A machine-learned model estimated all of the following values to approximate the stated functional; they are not calculations or measurements. Some random noise has been added.

The ML-HSE06 functional places the pair binding energy for neutral pair from neutral constituents (energy cost of separating the pair) for a vacancy on the silicon sublattice complexed with an yttrium substitutional on silicon in 4H-silicon carbide at about 0.7 eV.
In the ML-HSE06 description of a complex of substitutional antimony on the S site and one scandium atom adsorbed on the sheet at nearest-neighbour separation in monolayer MoS2, the neutral-pair binding energy is about 1.23 eV.
Question: For the Pd_i–Sn_Zr pair in monoclinic zirconium(IV) oxide (P2_1/c), what is the pairing energy for neutral defects (energy released on pairing) in ML-HSE06? Answer: 0.33 eV.
For the Ta_i–Zn_i complex in rutile (titanium dioxide), the ML-HSE06 pairing energy (positive if bound) for neutral defects is -1.1 eV.
Method: ML-HSE06; property: binding energy (positive if they attract) (between neutral defects); structure: a nearest-neighbor Fe_{i}–Zn_{Ge} pair in α-quartz germanium(IV) oxide; value: 6.1 eV.
For a Se–Cl defect pair (Se(N)–Cl(i)) in h-BN (P63/mmc), the pair binding energy (energy cost of separating the pair) for neutral pair from neutral constituents at the ML-HSE06 level of theory is 4.23 eV.
